{"compound": "Sr-Pd-In compound SrPd4In8", "space_group": "I4/mmm, #139", "system": "(100) facet", "method": "ML-DFT-PBEsol", "work function Φ [eV]": 4.02}
{"compound": "SrAu2TeSe", "space_group": "Pnma, #62", "method": "ML-HSE06+D3", "ΔE_f [eV per atom]": -0.84}
{"compound": "tetragonal ZnF2(100) on a hexagonal Si3N4(0001) substrate", "method": "ML-r²SCAN+rVV10 with HSE06 band edges", "band offset VBM(film) − VBM(substrate) [eV]": -3.35}
{"compound": "Zn2FeTaO6 (zinc iron tantalum oxide)", "space_group": "R3, #146", "system": "(10-17) facet", "method": "ML-r²SCAN+U", "specific surface energy [J/m²]": 1.21}